Estimates, from a fitted model

Columns: ML-estimated highest phonon frequency ω_max [cm⁻¹]; ML-estimated thermal conductivity [W/(cm K)]; ML-estimated melting point [kelvin]; ML-estimated characteristic Debye temperature [K]
K2NaZnF5 484 0.0213 1000 356
Nb0.89Ti0.11Se2 (R3m) 328 0.0247 1500 239
Pt5Pb 183 0.142 1500 200
Ce5Sn3Cl 209 0.0102 1700 200
aluminum monoselenide 445 0.143 1400 243
Li9H4N3 1557 0.0439 840 710
ordered AlAs0.8P0.2 421 0.260 2000 405
Mo5Si2.1B0.9 557 0.208 2400 526
TeP2 461 0.056 820 237
NdAs0.5Sb0.5 176 0.053 2300 259
Ba2ZnSeO6 (Fm-3m) 718 0.0273 1500 391
silver hexafluorophosphate 898 0.0084 420 189
La2Cr4O15 984 0.0210 1100 297
Rb0.392Ca0.588Fe4Sb12.08 256 0.0169 1100 286
Mg2PbSe4 291 0.0084 1100 210
K2Mn3CoO8 685 0.0297 1400 405